At room temperature, CH5N2ZnF3 has an ML-estimated photoelectric threshold of 7.7 eV.